Crystal, Symmetry, Method, Electronic permittivity
orthorhombic SiTeI2, Pna2_1, ML-HSE06, 4.5